Values estimated by a neural network for known or invented materials (not first-principles results).

formula; symmetry; functional; remark; result
(112̄0)-oriented LiCrO₃ surface; R3c; ML-r²SCAN; -; E_surf 0.48 J/m^2
Sc₆Ir₆Pb₄O₁₅; I4̄m2; ML-r²SCAN; -; bulk modulus K 147 GPa
amorphous Sb47Se53; -; ML-r2SCAN+D3; a learned potential made the glass; predicted electronic band gap ignoring tail states 1.29 eV
KRh₂HgPb₅; I4/mcm; ML-r²SCAN; -; bulk modulus K 42.4 GPa